Estimated by a model fitted to DFT

ferroelectric orthorhombic hafnium(IV) oxide, Ti–Hf complex (Ti_Hf–Hf_O)
functional: ML-HSE06
remark: shallow levels aren't counted
transition level above valence band (+4/+3): 3.09 eV